Within ML-DFT-HSE06, F on O's site in K2TiO3 (Cmcm) (remark: further charges may be stable) is found to have an E(0/+) - E_VBM of 4.2 eV.

Si(Mn) in MnTi4GeO12 (I-4m2) was studied in ML-DFT-HSE06 (remark: further charges may be stable), where its E(0/+) - E_VBM equals 0.7 eV.

Within ML-DFT-HSE06, Li(Mg) in magnesium aluminum oxide (MgAl2O4) (Pnma) (remark: further charges may be stable) is found to have an E(0/+) - E_VBM of 0.0 eV.

Within ML-r2SCAN+rVV10 with HSE06 band edges, Se(Sn) in MgSnAs2 (I-42d) (remark: further charges may be stable) is found to have an E(0/+) - E_VBM of 0.5 eV.

B(Ga) in Ca5Ga6O14 (Cmc2_1) was studied in ML-DFT-HSE06 (remark: further charges may be stable), where its E(0/+) - E_VBM equals 1.2 eV.

Within ML-r2SCAN with HSE06 band edges, Vac(As) in ordered Ga0.75Al0.25As (Pm) (remark: further charges may be stable) is found to have an E(0/+) - E_VBM of 0.8 eV.

F(O) in HfPdO4 (I4_1/a) was studied in ML-r2SCAN with HSE06 band edges (remark: further charges may be stable), where its E(0/+) - E_VBM equals 1.8 eV.

Se on Bi's site in Ca3LaBi3 (P213) was studied in ML-DFT-HSE06 (remark: further charges may be stable), where its E(0/+) - E_VBM equals 0.8 eV.

Br(S) in Cu3NbSe2S2 (Cmm2) was studied in ML-DD-RSH-CAM (remark: further charges may be stable), where its E(0/+) - E_VBM equals 1.7 eV.

Cl on O's site in K3Y7Zr3O18 (P-421m) was studied in ML-r2SCAN with HSE06 band edges (remark: further charges may be stable), where its E(0/+) - E_VBM equals 4.4 eV.

Within ML-r2SCAN with HSE06 band edges, N(O) in SrGa2Sb2O7 (R32) (remark: further charges may be stable) is found to have an E(0/+) - E_VBM of 0.2 eV.

Zr(Y) in yttrium oxyfluoride (YOF) (P2_1/c) was studied in ML-r2SCAN with HSE06 band edges (remark: further charges may be stable), where its E(0/+) - E_VBM equals 5.4 eV.

Mg(Cu) in CuAl3As2S2 (P-4m2) was studied in ML-r2SCAN with HSE06 band edges (remark: further charges may be stable), where its E(0/+) - E_VBM equals 2.0 eV.

O(N) in magnesium cyanamide (MgCN2) (P6_3/mmc) was studied in ML-DFT-HSE06 (remark: further charges may be stable), where its E(0/+) - E_VBM equals 3.1 eV.

Within ML-r2SCAN+rVV10 with HSE06 band edges, Mn on Mg's site in MgTe (F-43m) (remark: further charges may be stable) is found to have an E(0/+) - E_VBM of 0.1 eV.

Within ML-r2SCAN with HSE06 band edges, interstitial Al in Tm3AlO6 (Cmc21) (remark: further charges may be stable; 4f levels left out) is found to have an E(0/+) - E_VBM of 5.3 eV.

Within ML-r2SCAN with HSE06 band edges, W(Ta) in SrGaTaO5 (C2/c) (remark: further charges may be stable) is found to have an E(0/+) - E_VBM of 3.8 eV.

Within ML-DFT-HSE06, In(Zn) in AgZn2InS4 (I-42m) (remark: further charges may be stable) is found to have an E(0/+) - E_VBM of 2.2 eV.

I on S's site in Cu2B2TeS3 (C2) was studied in ML-DFT-HSE06 (remark: further charges may be stable), where its E(0/+) - E_VBM equals 1.7 eV.

S(P) in GaSiP3 (Pnma) was studied in ML-DFT-HSE06 (remark: further charges may be stable), where its E(0/+) - E_VBM equals 0.5 eV.

Sn(In) in ordered In0.75Al0.25N (Cm) was studied in ML-DD-RSH-CAM (remark: further charges may be stable), where its E(0/+) - E_VBM equals 1.5 eV.

Within ML-DFT-HSE06, Pt(S) in Sb2Te2S (R-3m) (remark: further charges may be stable) is found to have an E(0/+) - E_VBM of 0.1 eV.

Se(S) in FrBi5S8 (C2/m) was studied in ML-r2SCAN+rVV10 with HSE06 band edges (remark: further charges may be stable), where its E(0/+) - E_VBM equals 0.2 eV.

Al(Mg) in ordered Mg0.5Cd0.5Te (P-4m2) was studied in ML-r2SCAN+rVV10 with HSE06 band edges (remark: further charges may be stable), where its E(0/+) - E_VBM equals 2.3 eV.

Vac(O) in lutetium niobate (LuNbO4) (I4_1/amd) was studied in ML-r2SCAN with HSE06 band edges (remark: further charges may be stable), where its E(0/+) - E_VBM equals 3.8 eV.

N(Na) in NaZrON (Pmmn) was studied in ML-r2SCAN with HSE06 band edges (remark: further charges may be stable), where its E(0/+) - E_VBM equals 1.1 eV.

Within ML-r2SCAN+rVV10 with HSE06 band edges, Hf(Se) in CsAs2Se3 (Pnma) (remark: further charges may be stable) is found to have an E(0/+) - E_VBM of 1.2 eV.

Cr(La) in La4Si2O7S3 (I4_1/amd) was studied in ML-DFT-HSE06 (remark: further charges may be stable), where its E(0/+) - E_VBM equals 0.5 eV.

Sb(C) in Mn3C6N8S3 (P-6) was studied in ML-r2SCAN with HSE06 band edges (remark: further charges may be stable), where its E(0/+) - E_VBM equals 0.9 eV.

Zr(Lu) in CsLuF4 (Cmcm) was studied in ML-DFT-HSE06 (remark: further charges may be stable), where its E(0/+) - E_VBM equals 6.9 eV.

Within ML-DD-RSH-CAM, P on O's site in BaGeTeO6 (P312) (remark: further charges may be stable) is found to have an E(0/+) - E_VBM of 4.6 eV.

Within ML-DFT-HSE06, Mn(V) in ScVO2(SeO3)2 (P2_1/c) (remark: further charges may be stable) is found to have an E(0/+) - E_VBM of 0.4 eV.